Estimates, from a fitted model

Pb0.95Sr0.05Se (lead strontium selenide); ML-estimated band gap E_g; 0.41 electronvolts
Cs4Zn2As2Se7 has a room-temperature ML-estimated bandgap of 2.73 eV.
Regarding SiPSe, its ML-estimated forbidden gap is 2.18 electron volts.
Quick answer: Dy2CdTe4 (dysprosium cadmium telluride) has a room-temperature ML-estimated band gap of 1.42 eV.